Values estimated by a neural network for real and hypothetical materials (not first-principles results):

We ran ML-DFT (r2SCAN) on Nb7ZnFeIr6Ru in R-3m, no. 166 and found that its G-modulus is 87 GPa.
When Pt2Au in P63/mmc is calculated with ML-DFT (r2SCAN), the G-modulus is 41.6 GPa.
When Ba3CaSn3 in Cmcm, no. 63 is calculated with ML-DFT (r2SCAN), the G-modulus is 18.9 GPa.
When neodymium gallium borate (NdGa3(BO3)4) in R3, no. 146 is calculated with ML-r²SCAN+rVV10, the G-modulus is 68 GPa.